- NaTa<sub>0.5</sub>Sb<sub>0.5</sub>O<sub>3</sub>–KNbO<sub>3</sub> heterointerface grown on CaZr<sub>0.5</sub>Hf<sub>0.5</sub>O<sub>3</sub>(001): an ML model of a dielectric-dependent hybrid + spin-orbit coupling (remark: this method failed a lab check) electron barrier from the first layer into the second -1.4 eV
- LaScO<sub>3</sub>–Sr<sub>0.5</sub>Ca<sub>0.5</sub>ZrO<sub>3</sub> heterointerface grown on SrHfO<sub>3</sub>(001): an ML model of a dielectric-dependent hybrid + spin-orbit coupling (remark: this method failed a lab check) electron barrier from the first layer into the second -0.7 eV